Estimates only: a machine-learned model predicted what each named method would give, and no value below is a calculation or measurement. Some random noise has been added.

As for the S_As-Cu_i associate in zincblende AlAs (F-43m, #216), the binding energy E_b for neutral defects (positive if bound) with surrogate HSE06 comes out at 0.2 eV.
Turning to the first-neighbour pair formed by an extra Li atom on the monolayer and the Ta adatom in 1L MoS$_2$, the surrogate HSE06 binding energy (neutral pair relative to its separate neutral parts, positive if bound) amounts to -0.6 eV.
This section concerns Be on Zr's site next to interstitial H in ZrSiO4 (I41/amd), whose pairing energy for neutral defects (energy released on pairing) in surrogate HSE06 is about 5.7 eV.
Modelling Ga occupying one Ge site placed at the ScSi-on-Ge (110) interface (remark: an idealized interface) with surrogate r2SCAN, one finds that the bulk-to-interface transfer energy (dopant energy at the best interface site minus that in the semiconductor) is about -0.52 eV.
For the best-site segregation energy of Rh on Si (001) with an extra B atom between lattice sites at the interface (remark: an idealized interface), surrogate r2SCAN yields -3.8 eV.
As for Al (111) deposited over 3.0e14 atoms/cm² of O on N-terminated Ti$_3$AlN (001) (remark: this method has passed no lab check, and failed one on pairs that react), the relaxed separation work with surrogate r²SCAN+rVV10 comes out at 1.37 J m-2.
Modelling a defect pair of N in an interstitial position and a Se dopant on an O site in tetragonal SrTiO3 (I4/mcm, No. 140) with surrogate HSE06, one finds that the binding energy of the complex (positive means attraction) for neutral pair from neutral constituents is about -0.3 eV.
For a Nb–Zr defect pair ($\mathrm{Nb_{Si}}$–$\mathrm{Zr_{Si}}$) in diamond cubic Si (Fd-3m), we find the surrogate HSE06 binding energy for neutral pair from neutral constituents (> 0 is attractive) to be 2.9 eV.
Turning to the W (110)-on-ThO$_2$ (111) interface carrying Cl at 0.73 monolayer coverage (remark: this method failed a lab check: a work of adhesion's change between two substrates), the surrogate r²SCAN+rVV10 interfacial work of separation amounts to about 0.33 J m-2.
